triclinic C₈H₈AgF₃N₄O₃Te in P-1
functional: ML-r2SCAN+rVV10
hole effective mass mh*: 6.9 m_e

orthorhombic C1 Cl1 Na1 O3 Pb1 in Pccm
functional: ML-HSE06
estimated band gap: 4.99 eV

In0.5625Ga0.4375As0.875Sb0.125/InP on InP0.875Sb0.125(001)
functional: ML-HSE06+SOC
remark: this method failed a lab check
conduction band lineup (InP measured from In₀.₅₆₂₅Ga₀.₄₃₇₅As₀.₈₇₅Sb₀.₁₂₅): 0.35 eV

film of Os (0001) on SrHfO₃ (001)
functional: ML-r2SCAN+rVV10 with HSE06 band edges
Schottky barrier Φn: 2.25 eV